These calculated values have been blurred a little, so none is exact.

For the migration barrier for 3D diffusion for V_Si-mediated Bi_Si diffusion in 3C-silicon carbide (1- charge state, unpaired electrons: 2) (remark: The final single points moved r2SCAN's barrier by +0.19 eV, so it depends on the k-points, or on which electronic state a run finds; At the lowest form or the saddle a carrier is only weakly bound, and spreads over much of the supercell; In HSE06 the form with 0 unpaired electrons is 0.09 eV lower, and its own barrier is 4.93 eV), the approximate HSE06 value is 4.9 eV.
Estimated upper-bound migration barrier for 2D percolation within the (2 0 -1) plane for Mg migration by the interstitial mechanism in Ga2O3 (C2/m, β-phase, charge +2) (approximate r2SCAN): about 1.1 eV.
The approximate r2SCAN prediction for the highest saddle-point energy for solute jumps of V_Al-mediated Hf_Al diffusion in aluminum arsenide (AlAs) (2- charge state) is 0.07 eV.
The value we adopt for the approximate r2SCAN migration barrier for 3D diffusion of V_Sc-mediated Ca_Sc diffusion in bixbyite scandia (4- charge state) (remark: The guest and the vacancy have formal charges of one sign, so they may repel, and be kept together only by the definition) is about 2.28 eV.
For the metastable (-1/-2) level's depth below the conduction band minimum of C on O's site next to Mg on Zr's site in monoclinic ZrO2 (P21/c), approximate HSE06 yields about 1.75 eV.
For a system consisting of substitutional S on the O site neighboring substitutional Si on the Ga site in beta-gallium(III) oxide, the approximate PBE0 (+3/+1) level relative to the valence band maximum is 1.44 eV.
